This document contains no calculations or measurements, only machine-learned estimates of what each named method would give. Some random noise has been added.

In the estimated HSE06 description of the nitrogen-scandium pair (N_i–Sc_i) in alpha-Al2O3, the binding energy (positive if they attract) (between neutral defects) is 6.3 eV.
Checked the estimated HSE06 binding energy Eb (positive if bound) for neutral defects for a Sn–vacancy defect pair (Sn_Sc–V_O) in cubic Sc₂O₃ (#206) and got 0.8 eV.
Next is a pair of adjacent defects in 1L WS2 comprising one Cl atom in place of a host S atom and one Na atom adsorbed on the sheet, where estimated HSE06 puts the pair binding strength (energy by which the neutral pair lies below its separate neutral constituents) at 0.9 eV.
The predicted binding energy of the complex for neutral defects (positive = bound) for the Pt_i-Mo_i complex in cubic CaF2, using estimated HSE06, is 1.59 eV.
The pair binding energy (positive means attraction) for neutral pair from neutral constituents obtained with estimated HSE06 for S on O's site next to interstitial Mo in Si2N2O (Cmc21) is about 0.7 eV.
For the pairing energy for neutral defects (positive = bound) for the Al_i–Sc_La complex in rhombohedral perovskite LAO, the estimated HSE06 value is 2.9 eV.
The table lists the estimated HSE06 binding energy of the complex for neutral defects (energy cost of separating the pair) for the vacancy-Na pair (V_{N}–Na_{i}) in B1 N1 (F-43m) as 7.86 eV.
Result for a complex of Cr at an interstitial site and Zn at an interstitial site in diamond (C), estimated HSE06 level, binding energy (positive if they attract) (between neutral defects): 4.68 eV.
Using estimated HSE06, we find that the binding energy (positive if they attract) (between neutral defects) for the Nb_i-Cr_i complex in carbon (Fd-3m) is 5.0 eV.
In the case of the complex formed by a Ti interstitial defect and a Nb interstitial defect in cuprite Cu2O, the binding energy (positive if they attract) (between neutral defects) from estimated HSE06 is 1.01 eV.
Property: binding energy (neutral pair from neutral constituents, energy cost of separating the pair); system: a Cu–Ga defect pair (Cu_i–Ga_Zr) in monoclinic ZrHfO4 (Pc, an ordered alloy); estimated HSE06 value: 4.94 eV.
Entry for Cl on O's site next to Zn on Sn's site in alpha-SnO (P4/nmm): estimated HSE06 binding energy E$_b$ (energy released on pairing) for neutral pair from neutral constituents = 1.9 eV.
Note that the estimated HSE06 complex binding energy (isolated defects minus complex) for neutral defects for Ni_i–Pd_Al in aluminum nitride is 2.8 eV.
Estimated Eb (positive = bound) for neutral pair from neutral constituents for the (H_As + Ta_B) complex in cubic BAs (F-43m, No. 216) (estimated HSE06): about 4.0 eV.
Q: What is the estimated HSE06 association energy for neutral defects (positive means attraction) for Se on Te's site next to interstitial Cl in zinc-blende CdTe (F-43m)? A: 0.2 eV.
For a defect pair of the Zn self-interstitial and an As-for-Zn substitution (Zn(i)–As(Zn)) in ZnO, the binding energy (neutral pair from neutral constituents, energy cost of separating the pair) at the estimated HSE06 level of theory is about 1.07 eV.
